These calculated values have been blurred a little, so none is exact

{"formula": "4H-SiC", "sg": "P63mc", "case": "Cl replacing a C atom next to a C interstitial", "xc": "approximate HSE06", "remark": "Cl_C–C_i(0) has rearranged away from the named sites; Cl_C–C_i(-1) has rearranged away from the named sites", "ε(0/-1) − E_V [eV]": 2.73}
{"formula": "monoclinic HfO2", "sg": "P21/c", "case": "Ta_Hf-Y_Hf complex", "xc": "approximate HSE06", "transition level below conduction band (0/-1) [eV]": 1.21}
{"formula": "HfZrO4", "sg": "Pc", "case": "vacancy on the Hf site paired with an extra, interstitial H atom, an ordered alloy", "xc": "approximate HSE06", "remark": "v_Hf–H_i(-5) may not be converged", "transition level for -3/-5 relative to the VBM [eV]": 4.95}
{"formula": "β-Si3N4", "case": "substitutional germanium on the silicon sublattice beside aluminum on the silicon site", "xc": "approximate HSE06", "remark": "Al_Si–Ge_Si(-3) has rearranged away from the named sites; some electrons of Al_Si–Ge_Si(-3) may be the host's own", "ε(-1/-3) above the valence band maximum [eV]": 4.69}